ML-r²SCANh predicts that Cu2MgO4 in Imma, orthorhombic has a predicted band gap of 1.5 eV.
ML-r²SCAN+rVV10 with HSE06 band edges predicts that MgAl2Se4(0001) grown on Sr4As2O(001) has a valence offset (film less substrate) of -1.4 eV.